Surrogate-model predictions

At the ML-HSE06 level, the first-neighbour pair formed by Ga at a site normally held by In and the C-on-In substitution in bixbyite In2O3 (remark: shallow levels aren't counted) shows a (+2/+1) level measured from the valence band maximum of 0.63 eV. According to estimated HSE06, a complex of beryllium in place of one aluminum atom and an O_i interstitial in corundum (Al2O3) (remark: shallow levels aren't counted) has a transition level above valence band (+2/+1) of 0.5 eV. At the ML-predicted HSE06 level, a Se atom occupying a C site next to interstitial Mn in 4H-SiC (remark: shallow levels aren't counted) shows a E(+2/+1) − E_VBM of 1.73 eV. At the surrogate HSE06 level, the nearest-neighbour configuration of the O interstitial and the N-on-O substitution in α-quartz SiO2 (remark: shallow levels aren't counted) shows a position of the +2/+1 level above the VBM of 0.43 eV. At the surrogate HSE06 level, the 1NN complex of Ag on the Ga sublattice with an interstitial Li atom in wurtzite GaN (remark: shallow levels aren't counted) shows a ε(+1/0) referenced to the valence band edge of 0.42 eV. According to ML-predicted HSE06, one La atom in place of a host Zr atom immediately neighbouring Zr substituting for Hf in HfZrO4 in Pc (an ordered alloy) (remark: shallow levels aren't counted) has a ε(+1/0) above the valence band maximum of 0.66 eV. At the ML-predicted HSE06 level, a vacancy of As next to interstitial H in zinc-blende AlAs (remark: shallow levels aren't counted) shows a 0/-1 charge-state transition energy above the VBM of 1.75 eV. According to ML-HSE06, an empty O lattice site and the K_i defect side by side in wurtzite ZnO in P63mc (remark: shallow levels aren't counted) has a E(+3/+1) − E_VBM of 1.13 eV. According to ML-estimated HSE06, interstitial Cu and substitutional Na on the Hf site on neighbouring sites in monoclinic HfO2 in P21/c (remark: shallow levels aren't counted) has a ε(0/-1) above the valence band maximum of 1.47 eV. At the ML-HSE06 level, Sb on Si's site next to interstitial Mn in silicon (remark: shallow levels aren't counted) shows a thermodynamic +2/+1 level above the valence band of 0.66 eV. At the ML-HSE06 level, a complex of aluminum substituting for titanium and a Be_Ti substitution in anatase TiO2 in I41/amd (remark: shallow levels aren't counted) shows a ε(+1/0) above the valence band maximum of 0.93 eV. At the ML-estimated HSE06 level, a complex of O substituting for Zr and Sb in place of one Zr atom in ZrSiO4 in I41/amd (remark: shallow levels aren't counted) shows a +1/0 level relative to the VBM of 3.09 eV. According to ML-predicted HSE06, the 1NN complex of Fe at a site normally held by Al with Cl at a site normally held by N in wurtzite AlN in P63mc (remark: shallow levels aren't counted) has a transition level for +2/+1 relative to the VBM of 1.72 eV. At the ML-HSE06 level, strontium at a germanium site paired with an oxygen vacancy in alpha-quartz GeO2 in P3121 (remark: shallow levels aren't counted) shows a position of the -1/-2 level above the VBM of 4.23 eV. At the ML-HSE06 level, Ga on In's site next to O on P's site in zinc-blende InP (remark: shallow levels aren't counted) shows a ε(+1/0) above the valence band maximum of 1.23 eV. According to ML-estimated HSE06, the first-neighbour pair formed by interstitial Fe and the Mn_i defect in beta-Si3N4 (remark: shallow levels aren't counted) has a ε(+3/+2) − E_V of 0.93 eV. According to estimated HSE06, Te substituting for C adjacent to N substituting for C in C in Fd-3m (remark: shallow levels aren't counted) has a position of the +2/+1 level above the VBM of 1.07 eV. At the surrogate HSE06 level, Fe on Y's site next to Zn on Y's site in cubic Y2O3 in Ia-3 (remark: shallow levels aren't counted) shows a +3/+2 thermodynamic level (from VBM) of 0.13 eV. At the ML-estimated HSE06 level, Li on Si's site next to Te on O's site in Si2N2O in Cmc21 (remark: shallow levels aren't counted) shows a ε(+3/+2) referenced to the valence band edge of 1.03 eV. According to surrogate HSE06, a complex of substitutional P on the Sc sublattice and Ti substituting for Sc in cubic Sc2O3 in Ia-3 (remark: shallow levels aren't counted) has a location of ε(-2/-3) above the valence band edge of 5.17 eV. According to ML-estimated HSE06, the Ba_La-V_La pair in rhombohedral perovskite LaAlO3 (remark: shallow levels aren't counted) has a ε(-3/-4) − E_V of 1.13 eV. According to surrogate HSE06, one Ge atom in place of a host Zn atom and Si on the O sublattice on neighbouring sites in InGaZnO4 in P2/m (an ordered alloy) (remark: shallow levels aren't counted) has a location of ε(+1/0) above the valence band edge of 1.78 eV. According to ML-estimated HSE06, the nearest-neighbour configuration of a single N atom replacing S and the Co interstitial in zinc-blende ZnS in F-43m (remark: shallow levels aren't counted) has a transition level above valence band (+1/0) of 1.25 eV. At the ML-HSE06 level, the Cl-on-O substitution immediately neighbouring a single La atom replacing Mg in MgO in Fm-3m (remark: shallow levels aren't counted) shows a E(+1/0) − E_VBM of 6.42 eV. According to estimated HSE06, a missing B atom beside a Mg_B substitution in h-BN in P63/mmc (remark: shallow levels aren't counted) has a -2/-3 level, VBM-referenced of 4.8 eV. At the surrogate HSE06 level, an interstitial H atom directly beside a single S interstitial in bulk 2H-MoS2 (remark: shallow levels aren't counted) shows a ε(0/-1) − E_V of 0.77 eV. According to ML-estimated HSE06, a nearest-neighbor pair of a vacant tin site and a Zr_Sn substitution in tetragonal rutile SnO2 (remark: shallow levels aren't counted) has a transition level for -3/-4 relative to the VBM of 2.6 eV. At the ML-estimated HSE06 level, the nearest-neighbour configuration of As at a site normally held by O and Y at a site normally held by Cu in cuprite (Cu2O) (remark: shallow levels aren't counted) shows a ε(+1/0) referenced to the valence band edge of 1.77 eV. At the estimated HSE06 level, a complex of boron on the germanium site and a Mg_Ge substitution in zinc-blende SiGe in F-43m (an ordered alloy) (remark: shallow levels aren't counted) shows a thermodynamic 0/-1 level above the valence band of 0.1 eV. At the ML-estimated HSE06 level, F on As's site next to In on Ga's site in zinc-blende GaAs (remark: shallow levels aren't counted) shows a (+2/0) level measured from the valence band maximum of 0.6 eV. According to estimated HSE06, a Fe_i interstitial beside a Mg atom occupying a Ga site in β-Ga2O3 (remark: shallow levels aren't counted) has a +1/0 level, VBM-referenced of 2.6 eV.